Machine-learning estimates, not calculations

Within ML-predicted r²SCAN+rVV10, Nb₃Al₂C(100) (P4₁32) with a CoSi(100) (P2₁3) overlayer is found to have an ideal work of separation (W_sep) of 3.53 J/m2.